Calculated results with some random noise added

With approximate HSE06, we obtain for Si occupying one Hf site directly beside Ca at a site normally held by Hf in baddeleyite-type HfO2 (remark: the host may rearrange around Ca_Hf–Si_Hf(+1); a lower state of Ca_Hf–Si_Hf(+1) may be missing; the host may rearrange around Ca_Hf–Si_Hf(0)) a transition level above valence band (+1/0) of 0.21 eV.